* monoclinic CrNb5O8 (No. 6): ML-r2SCAN modulus of elasticity in shear 90 GPa
* tetragonal V5Sn4 (No. 87): ML-r2SCAN (remark: without LO-TO splitting) top zone-centre optical mode 272 cm^-1